Machine-learning estimates, not calculations

1. silicon, defect pair of interstitial copper and substitutional tungsten: ML-predicted HSE06 (remark: shallow levels aren't counted) (3+/2+) thermodynamic transition level below the conduction band edge 1.09 eV
2. zinc-blende SiGe (F-43m), B on Ge's site next to Zn on Si's site, an ordered alloy: ML-predicted HSE06 binding energy of the complex (> 0 is attractive) for B<sub>Ge</sub>′ + Zn<sub>Si</sub>′ → (B<sub>Ge</sub>–Zn<sub>Si</sub>)′′ -0.25 eV
3. theta-alumina (C2/m, monoclinic), defect pair of an yttrium substitutional on aluminum and a gallium substitutional on aluminum: surrogate HSE06 binding energy of the complex (> 0 is attractive) for E<sub>F</sub> = E<sub>v</sub> + E<sub>g</sub>/2 0.01 eV
4. wurtzite AlN (P63mc), In on Al's site next to Zn on Al's site: estimated HSE06 binding energy of the complex (> 0 is attractive) for In<sub>Al</sub><sup>×</sup> + Zn<sub>Al</sub>′ → (In<sub>Al</sub>–Zn<sub>Al</sub>)′ -0.02 eV
5. HfO2 (Pca21), F on O's site next to Lu on Hf's site: surrogate HSE06 binding energy of the complex (> 0 is attractive) for F<sub>O</sub>′ + Lu<sub>Hf</sub>′ → (F<sub>O</sub>–Lu<sub>Hf</sub>)′′ 0.22 eV
6. monoclinic gallium oxide, defect pair of interstitial copper and a tin substitutional on gallium: ML-estimated HSE06 binding energy of the complex (> 0 is attractive) for Sn<sub>Ga</sub><sup>•</sup> + Cu<sub>i</sub><sup>••</sup> → (Sn<sub>Ga</sub>–Cu<sub>i</sub>)<sup>•••</sup> -0.85 eV
7. HfZrO4 (Pc), Ga on Hf's site next to La on Hf's site, an ordered alloy: surrogate HSE06 (remark: shallow levels aren't counted) (+/0) thermodynamic transition level above the valence band edge 0.64 eV
8. β-Si3N4 (P63/m), S on N's site next to interstitial Si: ML-HSE06 (remark: shallow levels aren't counted) (3+/2+) thermodynamic transition level above the valence band edge 1.9 eV
9. m-zirconia, defect pair of a lutetium substitutional on zirconium and a barium substitutional on zirconium: estimated HSE06 binding energy of the complex (> 0 is attractive) for Ba<sub>Zr</sub><sup>•</sup> + Lu<sub>Zr</sub>′ → (Ba<sub>Zr</sub>–Lu<sub>Zr</sub>)<sup>×</sup> 0.51 eV
10. cubic BAs (F-43m), vacancy of As next to interstitial Mn: ML-estimated HSE06 binding energy of the complex (> 0 is attractive) for E<sub>F</sub> = E<sub>v</sub> + E<sub>g</sub>/2 2.57 eV
11. 4H-silicon carbide, defect pair of a carbon-on-silicon antisite and a gold substitutional on carbon: ML-predicted HSE06 binding energy of the complex (> 0 is attractive) for Au<sub>C</sub>′′ + C<sub>Si</sub><sup>×</sup> → (Au<sub>C</sub>–C<sub>Si</sub>)′′ 1.86 eV
12. rhombohedral lanthanum aluminate (R-3c, rhombohedral), defect pair of the lanthanum vacancy and a manganese substitutional on lanthanum: ML-estimated HSE06 binding energy of the complex (> 0 is attractive) for Mn<sub>La</sub><sup>×</sup> + V<sub>La</sub>′′′ → (Mn<sub>La</sub>–V<sub>La</sub>)′′′ 0.38 eV
13. IGZO (P2/m, monoclinic), defect pair of a titanium substitutional on zinc and a tantalum substitutional on gallium, chemically ordered alloy: ML-estimated HSE06 binding energy of the complex (> 0 is attractive) for Ta<sub>Ga</sub><sup>••</sup> + Ti<sub>Zn</sub><sup>••</sup> + 2 e⁻ → (Ta<sub>Ga</sub>–Ti<sub>Zn</sub>)<sup>••</sup> -0.75 eV
14. α-quartz silica, defect pair of a magnesium substitutional on silicon and an iodine substitutional on oxygen: ML-HSE06 binding energy of the complex (> 0 is attractive) for I<sub>O</sub><sup>•</sup> + Mg<sub>Si</sub><sup>•</sup> → (I<sub>O</sub>–Mg<sub>Si</sub>)<sup>••</sup> 4.62 eV
15. bixbyite In2O3 (Ia-3), C on O's site next to interstitial Cr: ML-estimated HSE06 binding energy of the complex (> 0 is attractive) for C<sub>O</sub><sup>••</sup> + Cr<sub>i</sub><sup>••</sup> → (C<sub>O</sub>–Cr<sub>i</sub>)<sup>••••</sup> 0.29 eV
16. zinc selenide, rhenium hopping between interstitial positions, q=-1: surrogate r²SCAN migration barrier 1.05 eV
17. zirconium silicate (I4<sub>1</sub>/amd, tetragonal), palladium hopping between interstitial positions, zircon-type, q=+3: ML-r²SCAN migration barrier 0.8 eV
18. gallium arsenide, defect pair of an yttrium substitutional on gallium and a boron substitutional on gallium: ML-predicted HSE06 binding energy of the complex (> 0 is attractive) for neutral pair from neutral constituents 0.18 eV
19. titanium dioxide (I4<sub>1</sub>/amd, tetragonal), platinum hopping between interstitial positions, anatase, q=+4: ML-estimated r²SCAN migration barrier 1.99 eV
20. magnesium oxide, copper hopping between interstitial positions, q=0: ML-predicted HSE06 migration barrier 0.31 eV
21. germanium, defect pair of substitutional zinc and substitutional chlorine: ML-estimated HSE06 (remark: shallow levels aren't counted) (0/-) thermodynamic transition level above the valence band edge 0.67 eV
22. α-quartz GeO2 (P3121), Ba on Ge's site next to Y on Ge's site: ML-predicted HSE06 binding energy of the complex (> 0 is attractive) for n-type limit, E<sub>F</sub> = E<sub>c</sub> -2.39 eV